Estimates, from a fitted model

# ML-estimated band-gap energy [electron volts]; ML-estimated melting point [kelvin]; ML-estimated thermal conductivity λ [W/(m K)]
SiSeO4 | 5.5, 910, 4.31
Sm$_{2}$O$_{2}$(CH$_{2}$) | 2.7, 1400, 2.19
Bi$_{0.36}$Sb$_{1.64}$Se$_{3}$ [Pnma] | 1.0, 890, 0.68
GaI2.8P0.2O9 | 4.0, 730, 1.32
BaNa$_{2}$Sn$_{0.97}$Ge$_{0.03}$S$_{4}$ | 3.2, 1300, 1.29
Bi2 Cd3 Cl8 S2 | 3.1, 780, 0.54
Br1 Hf2 N3 Sr1 | 2.5, 2000, 3.58
Mg$_{0.04}$Hg$_{0.96}$S | 1.5, 940, 0.86